Estimates for ideal, clean interfaces

{"compound": "Fm-3m Co(111) on a P6_3/mmc La(0001) substrate", "method": "estimated r2SCAN+rVV10", "ideal work of separation [J/m^2]": 3.3}
{"compound": "P6/mmm MgB2(10-11) on a P6_3/mmc Zr3Al3C5(0001) substrate", "method": "estimated r2SCAN+rVV10", "ideal work of separation [J/m^2]": 2.2}